Machine-learning estimates, not calculations

| compound | theory | remark | work of separation (WoS) [J m-2] |
|---|---|---|---|
| Sr<sub>2</sub>Nb<sub>2</sub>O<sub>7</sub>(010) [Cmc2<sub>1</sub>]/CaSnO<sub>3</sub>(10-14) [R-3] junction | ML-predicted r2SCAN+rVV10 | - | 1.21 |
| CoPt(001) [P4/mmm]/PrPt<sub>2</sub>(110) [Fd-3m] junction | ML-predicted r2SCAN+rVV10 | - | 4.1 |
| WSi<sub>2</sub>(110) [I4/mmm]/SrWO<sub>4</sub>(112) [I4<sub>1</sub>/a] junction | ML-predicted r2SCAN+rVV10 | this method failed a lab check: work of separation | 1.01 |
| Ti<sub>5</sub>Si<sub>3</sub>(10-11) [P6<sub>3</sub>/mcm]/Ba<sub>2</sub>ZnBi<sub>2</sub>(110) [Ibam] junction | ML-predicted r2SCAN+rVV10 | this method failed a lab check: work of separation | 1.63 |
| Ti<sub>3</sub>Al(10-10) [P6<sub>3</sub>/mmc]/Na(110) [Im-3m] junction | ML-predicted r2SCAN+rVV10 | - | 1.23 |
| Ta<sub>2</sub>O<sub>5</sub>(100) [C2/c]/Ca<sub>3</sub>BN<sub>3</sub>(110) [P4/mmm] junction | ML-predicted r2SCAN+rVV10 | - | 1.56 |
| PdCoO<sub>2</sub>(0001) [R-3m]/CuAl(10-1) [C2/m] junction | ML-predicted r2SCAN+rVV10 | - | 4.88 |
| Pm-3m TaIr3(111) on Fm-3m ScB12(111) | ML-predicted r2SCAN+rVV10 | - | 6.05 |